interface between P0.7Lu0.3O2.2 and gallium nitride by ML-r2SCAN with hybrid band edges (remark: a learned potential made the glass; this method failed a lab check) → conduction band discontinuity (barrier for electrons) 4.24 eV
interface between Mg0.6Hf0.4O1.4 and silicon by ML-r2SCAN with hybrid band edges (remark: a learned potential made the glass; this method failed a lab check) → conduction band discontinuity (barrier for electrons) 1.61 eV
interface between Be0.6Tb0.4O1.2 and 4H-SiC by ML-r2SCAN with hybrid band edges (remark: a learned potential made the glass; this method failed a lab check; 4f levels left out) → conduction band discontinuity (barrier for electrons) 0.94 eV
amorphous Nb2Zr2O9 on GaAs by ML-r2SCAN with hybrid band edges (remark: a learned potential made the glass; this method failed a lab check) → conduction band discontinuity (barrier for electrons) 0.87 eV
amorphous Sn0.7Nb0.3O2.15 on GaN by ML-r2SCAN with hybrid band edges (remark: a learned potential made the glass; this method failed a lab check) → conduction band discontinuity (barrier for electrons) -0.26 eV
interface between Ti0.9Mg0.1O1.9 and InGaAs2 by ML-r2SCAN with hybrid band edges (remark: a learned potential made the glass; this method failed a lab check) → conduction band discontinuity (barrier for electrons) 1.49 eV
interface between Nb0.8Hf0.2O1.75N0.44 and 4H-SiC by ML-r2SCAN with hybrid band edges (remark: a learned potential made the glass; this method failed a lab check) → conduction band discontinuity (barrier for electrons) -0.60 eV
interface between Y0.6Sm0.4O1.5 and gallium nitride by ML-r2SCAN with hybrid band edges (remark: a learned potential made the glass; this method failed a lab check; 4f levels left out) → conduction band discontinuity (barrier for electrons) 1.31 eV
interface between LuN0.27O1.09 and 4H-SiC by ML-r2SCAN with hybrid band edges (remark: a learned potential made the glass; this method failed a lab check) → conduction band discontinuity (barrier for electrons) -0.22 eV
interface between Ta0.9In0.1O2.4 and Ga2AsP by ML-r2SCAN with hybrid band edges (remark: a learned potential made the glass; this method failed a lab check) → conduction band discontinuity (barrier for electrons) 0.71 eV
interface between La0.6Ta0.4O1.9 and gallium nitride by ML-r2SCAN with hybrid band edges (remark: a learned potential made the glass; this method failed a lab check) → conduction band discontinuity (barrier for electrons) 1.82 eV
interface between Sm0.6P0.4O1.5 and 4H-SiC by ML-r2SCAN with hybrid band edges (remark: a learned potential made the glass; this method failed a lab check; 4f levels left out) → conduction band discontinuity (barrier for electrons) 1.72 eV
interface between Ge0.7Be0.3O1.7 and 4H-SiC by ML-r2SCAN with hybrid band edges (remark: a learned potential made the glass; this method failed a lab check) → conduction band discontinuity (barrier for electrons) 0.26 eV
interface between Ge0.6Nd0.4O1.8 and 4H-SiC by ML-r2SCAN with hybrid band edges (remark: a learned potential made the glass; this method failed a lab check; 4f levels left out) → conduction band discontinuity (barrier for electrons) 0.28 eV
interface between La0.8Hf0.2O1.6 and germanium by ML-r2SCAN with hybrid band edges (remark: a learned potential made the glass; this method failed a lab check) → conduction band discontinuity (barrier for electrons) 2.82 eV
interface between Mg0.9Sr0.1O1.63Cl0.18 and 4H-SiC by ML-r2SCAN with hybrid band edges (remark: a learned potential made the glass; this method failed a lab check) → conduction band discontinuity (barrier for electrons) 0.36 eV